Values estimated by a neural network for possibly hypothetical materials.

In(101) in contact with LiTaO3(11−20) by ML-r2SCAN+rVV10 with HSE06 band edges → electron barrier 0.92 eV
Ni(001) on Sc2Si2O7(111) (thortveitite structure) by ML-r2SCAN+rVV10 with HSE06 band edges → electron barrier 2.20 eV
Pd(111) in contact with quartz-structured GeO2(0001) by ML-r2SCAN+rVV10 with HSE06 band edges → electron barrier 0.70 eV
Pt(111) in contact with La2O3(0001) by ML-r2SCAN+rVV10 with HSE06 band edges → electron barrier 3.19 eV
Na(110) in contact with BaSO4(001) by ML-r2SCAN+rVV10 with HSE06 band edges → electron barrier 2.10 eV
CoAl(110) in contact with Sr-terminated SrHfO3(010) by ML-r2SCAN+rVV10 with HSE06 band edges → electron barrier 2.54 eV
CuZn(110) in contact with tetragonal zirconia-structured ZrO2(001) by ML-r2SCAN+rVV10 with HSE06 band edges → electron barrier 1.11 eV
Ru(0001) in contact with SrF2(111) by ML-r2SCAN+rVV10 with HSE06 band edges → electron barrier 3.51 eV
Ag(001) in contact with Y2Si2O7(110) by ML-r2SCAN+rVV10 with HSE06 band edges → electron barrier 2.53 eV
CuZn(110) in contact with MgO(110) by ML-r2SCAN+rVV10 with HSE06 band edges → electron barrier 3.05 eV
Cr(110) in contact with NaF(110) by ML-r2SCAN+rVV10 with HSE06 band edges → electron barrier 2.31 eV
Ru(0001) on CuAlO2(01−12) (delafossite structure) by ML-r2SCAN+rVV10 with HSE06 band edges → electron barrier 1.85 eV
CuZn(110) on NaF(001) (rock salt structure) by ML-r2SCAN+rVV10 with HSE06 band edges → electron barrier 4.11 eV
Ta(110) in contact with MgAl2O4(001) by ML-r2SCAN+rVV10 with HSE06 band edges → electron barrier 2.70 eV
Au(001) in contact with YOF(0001) by ML-r2SCAN+rVV10 with HSE06 band edges → electron barrier 3.90 eV
Au(001) in contact with Sn-terminated CaSnO3(010) by ML-r2SCAN+rVV10 with HSE06 band edges → electron barrier 1.85 eV
Ru(0001) in contact with NaTaO3(001) by ML-r2SCAN+rVV10 with HSE06 band edges → electron barrier 0.49 eV
Al3Sc(111) in contact with YF3(001) by ML-r2SCAN+rVV10 with HSE06 band edges → electron barrier 3.48 eV
Na(110) in contact with NaF(001) by ML-r2SCAN+rVV10 with HSE06 band edges → electron barrier 1.92 eV
Sn(100) in contact with MgO(001) by ML-r2SCAN+rVV10 with HSE06 band edges → electron barrier 3.94 eV
La(111) in contact with HfSiO4(101) by ML-r2SCAN+rVV10 with HSE06 band edges → electron barrier 2.36 eV
CuPd(110) in contact with ThO2(110) by ML-r2SCAN+rVV10 with HSE06 band edges → electron barrier 3.56 eV
Ce(111) in contact with LaScO3(100) by ML-r2SCAN+rVV10 with HSE06 band edges → electron barrier 1.35 eV
V(110) on Li2SiO3(100) (lithium metasilicate structure) by ML-r2SCAN+rVV10 with HSE06 band edges → electron barrier 1.98 eV
RuAl(110) on K-ended KMgF3(001) (cubic perovskite structure) by ML-r2SCAN+rVV10 with HSE06 band edges → electron barrier 4.90 eV
Sn(100) on ZnF2(100) (rutile structure) by ML-r2SCAN+rVV10 with HSE06 band edges → electron barrier 0.51 eV
Re(0001) in contact with KTaO3(110) by ML-r2SCAN+rVV10 with HSE06 band edges → electron barrier -0.20 eV
Cu(001) in contact with anatase-structured TiO2(001) by ML-r2SCAN+rVV10 with HSE06 band edges → electron barrier 0.16 eV
Nb(110) in contact with AlPO4(10−12) by ML-r2SCAN+rVV10 with HSE06 band edges → electron barrier 2.70 eV
K(110) in contact with KCl(001) by ML-r2SCAN+rVV10 with HSE06 band edges → electron barrier 0.87 eV
Sb(0001) on SnO2-ended BaSnO3(001) (cubic perovskite structure) by ML-r2SCAN+rVV10 with HSE06 band edges → electron barrier 0.13 eV
Ru(0001) in contact with Al2SiO5(101) by ML-r2SCAN+rVV10 with HSE06 band edges → electron barrier 2.93 eV